Values estimated by a neural network for known or invented materials (not calculations)

When Ibam Ba2ZnAs2(010) on P-3m1 BaMg2Bi2(10-11) is calculated with ML-r2SCAN+rVV10 (remark: this method failed a lab check), the work of separation is 0.7 J/m².
We ran ML-r2SCAN+rVV10 on P63/m Ti3Se4(10-10) on Fd-3m HfW2(100) (remark: this method failed a lab check) and found that its work of separation is 2.9 J/m².